Machine-learning estimates, not calculations

crystal	space group	system	theory	remark	result
GaAs	-	Mg_{Ga}–Cuᵢ center	ML-estimated HSE06 hybrid DFT	-	association energy (energy cost of separating the pair) for (Mg_{Ga}-Cuᵢ)⁰ from Mg_{Ga}¹⁻ + Cuᵢ¹⁺ 0.5 eV
diamond (C)	-	O_{C}–Sb_{C} center	ML-predicted HSE06 hybrid DFT	-	association energy (energy cost of separating the pair) for (O_{C}-Sb_{C})¹⁺ from O_{C}⁰ + Sb_{C}¹⁺ 2.8 eV
ZrHfO₄	Pc, no. 7	F_{O}–In_{Zr} center, an ordered alloy	estimated HSE06 hybrid DFT	-	association energy (energy cost of separating the pair) for (F_{O}-In_{Zr})¹⁺ from F_{O}¹⁺ + In_{Zr}⁰ 0.22 eV
beta-Ga₂O₃	-	Al_{Ga}–B_{Ga} center	surrogate HSE06 hybrid DFT	-	association energy (energy cost of separating the pair) for (Al_{Ga}-B_{Ga})¹⁺ from Al_{Ga}⁰ + B_{Ga}¹⁺ 0.04 eV
GaN	-	W_{Ga}–Gaᵢ center	ML-estimated HSE06 hybrid DFT	-	association energy (energy cost of separating the pair) for (W_{Ga}-Gaᵢ)⁰ from W_{Ga}⁰ + Gaᵢ¹⁺ + e⁻ 2.19 eV
c-BN	-	Nb_{B}–P_{B} center	ML-HSE06 hybrid DFT	shallow levels aren't counted	(1-/2-) CTL above the VBM 5.51 eV
cubic Sc₂O₃	Ia-3, no. 206	V_{Sc}–Oᵢ center	ML-estimated HSE06 hybrid DFT	shallow levels aren't counted	(1+/0) CTL above the VBM 1.45 eV
ZrO₂	P4₂/nmc, no. 137	Co interstitial migration, tetragonal, triply positive	ML-estimated r2SCAN meta-GGA	-	migration barrier 2.48 eV
monoclinic HfO₂	P2₁/c, no. 14	Ag_{Hf}–C_{Hf} center	ML-HSE06 hybrid DFT	-	association energy (energy cost of separating the pair) for Fermi level at the conduction band minimum -1.3 eV
α-Al₂O₃	-	C_{Al}–Te_{O} center	ML-estimated HSE06 hybrid DFT	shallow levels aren't counted	(1+/0) CTL below the CBM 3.28 eV
α-quartz GeO2	P3121	Ga on Ge's site next to Ti on Ge's site	ML-HSE06 hybrid DFT	-	association energy (energy cost of separating the pair) for Fermi level in the middle of the gap 0.01 eV
hexagonal La₂O₃	P-3m1, no. 164	S_{O}–Ti_{La} center	surrogate HSE06 hybrid DFT	shallow levels aren't counted	(1+/0) CTL above the VBM 3.94 eV
CdTe	-	V_{Te}-mediated S_{Te} diffusion, net charge 0	ML-predicted r2SCAN meta-GGA	-	migration barrier 1.59 eV
4H-SiC	P63mc	Ag on Si's site next to As on C's site	estimated HSE06 hybrid DFT	-	association energy (energy cost of separating the pair) for (Ag_{Si}-As_{C})²⁻ from Ag_{Si}³⁻ + As_{C}¹⁺ 1.71 eV
2H-WSe₂	-	C_{Se}–Re_{W} center	surrogate HSE06 hybrid DFT	shallow levels aren't counted	(1+/0) CTL above the VBM 0.03 eV
BeO	P63mc	Sb migration by the interstitial mechanism, wurtzite, charge -1	ML-estimated r2SCAN meta-GGA	-	migration barrier 1.45 eV